Estimates, from a fitted model

# ML-estimated volume per atom V₀ [Å³]; ML-estimated thermal conductivity [W m⁻¹ K⁻¹]; ML-estimated Debye temperature [K]
Cd₃Ga₅Bi₃O₁₅ = 13.30 2.3 340
Cs₄S₅O₁₇ = 18.31 1.3 195
Cd₅InAgTe₆Se = 31.8 0.71 160
Ba3SrGe8Cl8O8 = 22.0 1.1 228
Li₂GeV = 14.29 6.8 403
K₃Ge₃H₂₂BrO₁₄ = 11.14 1.2 316
SeTeAs = 26.9 1.1 174
BaNaFeF₆ = 14.81 2.0 304
Cs2Zn3Te4 = 34.4 0.76 153
Cs₃Li₃Ga₂F₁₂ = 16.21 1.2 252
Ni₂Pd₃N = 12.03 24 299
CsCeAgS₃ = 28.1 0.8 189
As2Bi2F7Na3O6 = 13.42 1.1 305
Y2B5F21 = 13.41 3.4 324
YAu₄ = 18.71 41 187
H₆Ag₃Se₂PO₃F₃ = 13.21 0.51 192
Ba₂NaMg₃O₆ = 14.14 2.2 439
La(BTe₂)₃ = 27.0 1.6 183
LiBr₀.₀₅Cl₀.₉₅ = 17.42 2.5 393
MgKH4SO6F = 10.71 1.3 419
K₂SnI₆ = 41.7 0.48 106
Sr₀.₁Ca₂.₉SiO = 21.3 1.5 455
AgBiH₁₂C₅Cl₂F₆ = 12.40 1.0 185
CoPH₆Pr₂NS₄ (P1̄, No. 2) = 14.92 1.4 295
Mn2H3ClO = 12.36 2.5 360
MnH₆Se₂SNCl = 14.34 1.1 232
SnH8C4SI4 = 19.22 1.2 143
KLi₆TaSe₆ = 22.4 1.0 211
Pr3Pt8Sn4 = 20.2 14 210
Ba₂NiI₂O₂ = 25.9 1.8 173
Cd₇HgS₈ (F4̄3m, No. 216) = 25.0 2.9 202
VSiRuO6 = 10.72 6.3 548